Properties predicted by machine learning for real and hypothetical materials (not calculations):

[ML-DFT-r2SCAN] non-crystalline indium zinc gallium tin oxide (Zn/(In+Zn+Ga+Sn) = 0.23, Ga/(In+Zn+Ga+Sn) = 0.12, Sn/(In+Zn+Ga+Sn) = 0.09) (remark: a learned potential made the glass): static k value = 15.1
[ML-DFT-r2SCAN] non-crystalline zinc lanthanum oxide (La/(Zn+La) = 0.3) (remark: a learned potential made the glass): static k value = 17.3
[ML-DFT-r2SCAN] non-crystalline Se-Sb-S (40 at.% Sb and 18 at.% S, balance Se) (remark: a learned potential made the glass): static k value = 27.1
[ML-DFT-r2SCAN] non-crystalline YHfZnON (30.4 at.% Y, 6.4 at.% Hf, 3.2 at.% Zn, 57 at.% O and 3 at.% N) (remark: a learned potential made the glass): static k value = 19.2
[ML-DFT-r2SCAN] non-crystalline Ge-S-Ga (42 at.% S and 14 at.% Ga, balance Ge) (remark: a learned potential made the glass): static k value = 18.2
[ML-DFT-r2SCAN] non-crystalline Te-Se-Sn (37 at.% Se and 26 at.% Sn, balance Te) (remark: a learned potential made the glass): static k value = 28.4
[ML-DFT-r2SCAN] amorphous Ni71S29 oxynitride with 18% N (remark: a learned potential made the glass): static k value = 10.5
[ML-DFT-r2SCAN] non-crystalline tellurium bismuth aluminum oxide (Bi/(Te+Bi+Al) = 0.22, Al/(Te+Bi+Al) = 0.07) (remark: a learned potential made the glass): static k value = 21.7
[ML-DFT-r2SCAN] non-crystalline HfLaON (31.2 at.% Hf, 12.1 at.% La, 9.1 at.% O and 47.6 at.% N) (remark: a learned potential made the glass): static k value = 25.9
[ML-DFT-r2SCAN] non-crystalline zinc silicon tungsten oxide (Zn₀.₈₆Si₀.₁W₀.₀₄O₁.₁₈) (remark: a learned potential made the glass): static k value = 12.0
[ML-DFT-r2SCAN] non-crystalline aluminum zirconium silicon titanium oxide (Zr/(Al+Zr+Si+Ti) = 0.29, Si/(Al+Zr+Si+Ti) = 0.23, Ti/(Al+Zr+Si+Ti) = 0.16) (remark: a learned potential made the glass): static k value = 12.4
[ML-DFT-r2SCAN] amorphous Cu64Sr36 oxide (remark: a learned potential made the glass): static k value = 12.8
[ML-DFT-r2SCAN] non-crystalline Se-Te-Si (29 at.% Te and 12 at.% Si, balance Se) (remark: a learned potential made the glass): static k value = 14.0
[ML-DFT-r2SCAN] non-crystalline S-Se-As (47 at.% Se and 5 at.% As, balance S) (remark: a learned potential made the glass): static k value = 6.29
[ML-DFT-r2SCAN] amorphous Al43Si24K24Ca9 oxide (remark: a learned potential made the glass): static k value = 7.01
[ML-DFT-r2SCAN] non-crystalline titanium scandium oxide (Sc/(Ti+Sc) = 0.48) (remark: a learned potential made the glass): static k value = 25.9
[ML-DFT-r2SCAN] non-crystalline IGTO (Sn:In:Ga = 50:35:15) (remark: a learned potential made the glass): static k value = 14.9
[ML-DFT-r2SCAN] non-crystalline HfZrAlSiON (30 at.% Hf, 4.7 at.% Zr, 3.1 at.% Al, 1.2 at.% Si, 30.5 at.% O and 30.5 at.% N) (remark: a learned potential made the glass): static k value = 24.0
[ML-DFT-r2SCAN] non-crystalline Te-Sb-As (25 at.% Sb and 7 at.% As, balance Te) (remark: a learned potential made the glass): static k value = 41.8
[ML-DFT-r2SCAN] non-crystalline silicon niobium aluminum oxide (Nb/(Si+Nb+Al) = 0.28, Al/(Si+Nb+Al) = 0.17) (remark: a learned potential made the glass): static k value = 6.68
[ML-DFT-r2SCAN] amorphous Hf57Cu15Si15Mo13 oxynitride with 44% N (remark: a learned potential made the glass): static k value = 20.3
[ML-DFT-r2SCAN] non-crystalline aluminum silicon tantalum oxide (Si/(Al+Si+Ta) = 0.23, Ta/(Al+Si+Ta) = 0.08) (remark: a learned potential made the glass): static k value = 7.8
[ML-DFT-r2SCAN] amorphous H86Al9Zn5 oxide (remark: a learned potential made the glass): static k value = 6.02
[ML-DFT-r2SCAN] non-crystalline tantalum titanium tungsten oxide (Ti/(Ta+Ti+W) = 0.18, W/(Ta+Ti+W) = 0.14) (remark: a learned potential made the glass): static k value = 19.3